Predictions of a model fitted to DFT for real and hypothetical materials (not first-principles results).

At the ML-r2SCAN+rVV10, quasi-harmonic to first order level, orthorhombic CsLi2TlNiO4 (Ima2) shows a mean linear thermal expansion at 300 K by r2SCAN of 15.9 10⁻⁶/K.

According to ML-r2SCAN, monoclinic Ba3OSeS (P21/m) has a mean linear thermal expansion at 300 K of 14.3 ppm/K.

At the ML-r2SCAN, quasi-harmonic to first order level, Hf2TiWZn3 (P6mm) shows a mean linear thermal expansion at 300 K by r2SCAN of 8.5 10⁻⁶/K.

At the ML-r2SCAN, quasi-harmonic to first order level, GdAt3 (R-3) shows a mean linear thermal expansion at 300 K by r2SCAN of 21.0 10⁻⁶/K.

At the ML-r2SCAN, quasi-harmonic to first order level, CoNb2C3 (C2/m) shows a mean linear thermal expansion at 300 K by r2SCAN of 6.9 10⁻⁶/K.

At the ML-r2SCAN, quasi-harmonic to first order level, monoclinic CaDyScSe4 (P2/m) shows a mean linear thermal expansion at 300 K by r2SCAN of 11.9 10⁻⁶/K.

At the ML-r2SCAN, quasi-harmonic to first order level, tetragonal AcTc2Ge2 (I4/mmm) shows a mean linear thermal expansion at 300 K by r2SCAN of 8.7 10⁻⁶/K.

According to ML-r2SCAN, Dy2FeSi2 (C2/m) has a mean linear thermal expansion at 300 K of 9.7 ppm/K.

At the ML-r2SCAN level, Ca4IrZn3 (Pmm2) shows a mean linear thermal expansion at 300 K of 16.6 ppm/K.

At the ML-r2SCAN, quasi-harmonic to first order level, orthorhombic AlGe3C5 (Pna21) shows a mean linear thermal expansion at 300 K by r2SCAN of 4.2 10⁻⁶/K.

At the ML-r2SCAN+rVV10, quasi-harmonic to first order level, AlSiSe3 (P-31m) shows a mean linear thermal expansion at 300 K by r2SCAN of 10.4 10⁻⁶/K.

At the ML-r2SCAN level, orthorhombic InAlSnO5 (Pmmn) shows a mean linear thermal expansion at 300 K of 4.0 ppm/K.

According to ML-r2SCAN, orthorhombic V3FeN (Cmcm) has a mean linear thermal expansion at 300 K of 7.9 ppm/K.

At the ML-r2SCAN+rVV10, quasi-harmonic to first order level, Ba2CuInS4 (R-3m) shows a mean linear thermal expansion at 300 K by r2SCAN of 16.5 10⁻⁶/K.

According to ML-r2SCAN, cubic Ni2Mn3Ge (Fd-3m) has a mean linear thermal expansion at 300 K of 14.3 ppm/K.

At the ML-r2SCAN, quasi-harmonic to first order level, triclinic Fe3In (P-1) shows a mean linear thermal expansion at 300 K by r2SCAN of 14.3 10⁻⁶/K.